Provenance: each value below was estimated by a machine-learned model emulating the named method, and none was calculated or measured. Some random noise has been added.

ML-HSE06 interstitial binding energy (relative to the existing neutral cluster and a distant neutral interstitial, positive if bound) for Si (Fd-3m) containing one N atom in an interstitial position attached to the vacancy-centred C3V cluster: 1.80 eV.
The predicted neutral-pair binding energy for interstitial Co with B occupying one Si site as its nearest neighbour in SiGe, using ML-HSE06, is 1.39 eV.
The neutral complex binding energy obtained with ML-HSE06 for a defect pair in Ge with one N atom in an interstitial position next to the vanadium interstitial is about 2.7 eV.
If ML-HSE06 is used for an interstitial Ti atom bound to a single In2V defect in Si (Fd-3m) (remark: all defects neutral), the resulting binding energy of the added interstitial is 1.51 eV.
The pair binding energy that ML-HSE06 assigns to interstitial vanadium and Zr substituting for Si in adjacent positions in the silicon lattice (remark: all defects neutral) is 1.6 eV.
Result for an extra Li atom between lattice sites attached to a vacant site bordered by one S in substitutional positions in Ge, ML-HSE06 level, trapping energy (energy released when the neutral cluster binds one more neutral interstitial): 1.81 eV.
Question: For a pair of adjacent defects in SiGe (F-43m) comprising Bi substituting for Si and one vanadium atom in an interstitial position (remark: all defects neutral), what is the pairwise binding energy in ML-HSE06? Answer: 0.0 eV.
